Surrogate-model predictions

When NbN(001) with a Bi(0001) overlayer is calculated with ML-predicted r²SCAN+rVV10 (remark: this method has passed no lab check, and failed one on pairs that react), the W_sep is 0.86 J m⁻².
When Pb(110) grown on RbLuO2(0001) is calculated with ML-predicted r²SCAN+rVV10 (remark: this method failed a lab check: work of separation), the W_sep is 0.35 J m⁻².
When CuSe2(001) grown on Pt2Si(101) is calculated with ML-predicted r²SCAN+rVV10, the W_sep is 1.39 J m⁻².
When YPd3(110) grown on Ta2Ni(110) is calculated with ML-predicted r²SCAN+rVV10, the W_sep is 4.72 J m⁻².